crystal & symmetry & functional & ρ(300 K) [μΩ-cm] \\
\hline
MgAg$_{2}$Ga & P6$_{3}$/mmc, hexagonal & ML-r2SCAN & 7.4 \\
ScGaSn & Cmcm, orthorhombic & ML-r2SCAN & 20.8 \\
FeNi$_{2}$ & P4/nmm, tetragonal & ML-PBEsol & 2.35 \\
Ba$_{4}$UInN$_{2}$ & P-4, tetragonal & ML-PBEsol & 106 \\